Machine-learning estimates, not calculations

{"compound": "h-BN", "space_group": "P63/mmc", "system": "zirconium replacing a boron atom beside substitutional carbon on the boron sublattice", "method": "ML-estimated HSE06", "remark": "shallow levels aren't counted", "E(+2/+1) − E_VBM [eV]": 2.41}
{"compound": "zinc-blende GaP", "system": "Ti on the Ga sublattice with one Be atom in place of a host Ga atom as its nearest neighbour", "method": "ML-predicted HSE06", "binding energy (positive if they attract) (Fermi level at mid-gap) [eV]": 0.25}
{"compound": "monoclinic Ga2O3", "system": "first-neighbour pair formed by a vacancy left by a missing Ga atom and the Cd-on-Ga substitution", "method": "estimated HSE06", "remark": "shallow levels aren't counted", "(-2/-3) level measured from the valence band maximum [eV]": 2.18}
{"compound": "3C-SiC", "system": "first-neighbour pair formed by one C atom in an interstitial position and Cr at an interstitial site", "method": "ML-HSE06", "remark": "shallow levels aren't counted", "thermodynamic charge transition level (+2/+1) from the valence band [eV]": 0.6}
{"compound": "bixbyite In2O3", "system": "K_In-W_In complex", "method": "ML-predicted HSE06", "binding energy (positive if they attract) (K_In(-2) + W_In(+3) → K_In–W_In(+1)) [eV]": 2.4}
{"compound": "beta-Si3N4", "space_group": "P63/m", "system": "Hf at a Si site next to substitutional P on the Si sublattice", "method": "estimated HSE06", "binding energy for Hf_Si(-2) + P_Si(-1) → Hf_Si–P_Si(-3) [eV]": 1.08}
{"compound": "zircon, ZrSiO4", "system": "C_O–V_O pair [-2]", "method": "ML-r2SCAN", "hopping barrier for long-range diffusion [eV]": 3.91}
{"compound": "wurtzite GaN", "system": "single F atom replacing N and Ga on the N sublattice on neighbouring sites", "method": "ML-predicted HSE06", "remark": "shallow levels aren't counted", "ε(+6/+4) above the valence band maximum [eV]": 0.24}
{"compound": "diamond", "system": "Si_C-Ni_i pair", "method": "ML-predicted HSE06", "binding energy of the 0 complex [eV]": 0.25}
{"compound": "zircon-type HfSiO4", "system": "nearest-neighbour configuration of the As_Si substitutional defect and Al substituting for Hf", "method": "ML-estimated HSE06", "binding energy (positive if they attract) (Al_Hf(-1) + As_Si(-3) → Al_Hf–As_Si(-4)) [eV]": -0.53}
{"compound": "zinc-blende SiGe", "space_group": "F-43m", "system": "one Al atom in place of a host Si atom and Sn occupying one Ge site on neighbouring sites, an ordered alloy", "method": "ML-estimated HSE06", "binding energy of the pair in charge state -1 [eV]": -0.05}
{"compound": "c-elemental silicon", "system": "substitutional platinum adjacent to interstitial vanadium", "method": "ML-estimated hybrid DFT (HSE06)", "remark": "shallow levels aren't counted", "transition level above valence band (+2/+1) [eV]": 0.04}